amorphous TaInTeSe (atomic ratio Ta:In:Te:Se = 17:12:36:35) by ML-r2SCAN+rVV10 (remark: a learned potential made the glass) => Young's modulus 27 GPa
Fm-3m KBr(100) on P-3m1 HfS2(0001) by ML-r2SCAN+rVV10 with HSE06 band edges => VBO (KBr relative to HfS$_2$) 0.2 eV